Estimates, from a fitted model

Columns: ML-estimated electron effective mass [m0]; ML-estimated Debye temperature [K]; ML-estimated elastic modulus [GPa]; ML-estimated band-gap energy [eV]; ML-estimated formation enthalpy [eV/atom]
Ca15Se13S2, 0.446 332 86 3.88 -2.32
Cd1.25Ba0.2In1.1Sn0.45O4, 0.221 363 139 2.91 -1.80
AgH (silver hydride), 0.496 233 52 2.02 0.19
Si2Ag2Te4Se, 0.310 153 33.9 1.52 -0.23
CS, 1.58 137 6.7 4.59 0.37
Zn0.986Te0.7172O0.0378Sb0.259, 0.100 229 63 1.13 -0.47
Ba0.8Sr0.2S, 0.485 250 68 3.68 -2.40
SnGa2S5, 0.331 261 49.3 2.48 -0.78
AgAl5S8, 0.54 341 62 3.33 -1.22
K3FeSi2O7, 8.9 423 73 3.38 -2.56
Na3TmS3, 0.69 305 56 3.42 -1.72
Zn3Ba5Se4S4, 0.51 235 65 2.95 -1.86
Co3Ga3In2Sb8, 0.436 263 107 0.30 -0.17
SnZn10SrK4As10, 0.207 241 55 0.85 -0.51